Within ML-r²SCAN+rVV10, a (010) slab of ZrCa3Te2Se4 (Imm2) is found to have a surface energy σ of 0.42 J m⁻².